# Output of a DFT surrogate (not simulated directly)

With ML-DFT-HSE06, we obtain for Y4SrSi5 in Pmmn a predicted band gap of 0.00 eV.
With ML-GW (G0W0 from r²SCAN), we obtain for RhMoSmS5 in P-1 (remark: 4f levels left out) a predicted band gap of 0.63 eV.
With ML-DFT-HSE06, we obtain for Sn2Se3 in Pnma a predicted band gap of 0.70 eV.
Calculations on Re8Ca4MgBa3O24 in Pm with ML-DFT-HSE06 yield a predicted band gap of 2.23 eV.
Calculations on LaCs3Sb2O6 in P-3m1 with ML-DFT-HSE06 yield a predicted band gap of 3.98 eV.
Calculations on Re6TlSe8Cl3 in P-1 with ML-DFT-HSE06 yield a predicted band gap of 2.19 eV.
With ML-DFT-HSE06, we obtain for SnAl2KSb3 in R3m a predicted band gap of 0.89 eV.
Calculations on CeNaKBr6 in P-1 with ML-DFT-HSE06 yield a predicted band gap of 2.53 eV.
With ML-DFT-HSE06, we obtain for Al16Sb19 in R3 a predicted band gap of 0.14 eV.
With ML-DFT-HSE06, we obtain for MgSrSeS in C2 a predicted band gap of 3.47 eV.
Calculations on Ba2Co2O5 in I41/amd with ML-DFT-HSE06 yield a predicted band gap of 2.66 eV.
With ML-DFT-HSE06, we obtain for W4CsLa2LiO16 in P1 a predicted band gap of 5.12 eV.
Calculations on Zn3SrGeN4 in Cm with ML-DFT-HSE06 yield a predicted band gap of 1.72 eV.
Calculations on EuTc2(PO4)4 in C2/m with ML-DFT-HSE06 yield a predicted band gap of 0.24 eV.
With ML-DFT-HSE06, we obtain for C3H6BiAs9O in P2_1/c a predicted band gap of 1.76 eV.
With ML-DFT-HSE06, we obtain for Fe2F5 in C2/c a predicted band gap of 1.26 eV.